crystal, symmetry, functional, remark, result
amorphous C60B30H10 at 2.624 g/cm³, -, ML-r²SCAN+rVV10, a learned potential made the glass, elastic modulus (E) 403 GPa
Ag₂BeSiO₄, #12, ML-r²SCAN+rVV10, -, estimated E_gap 1.5 eV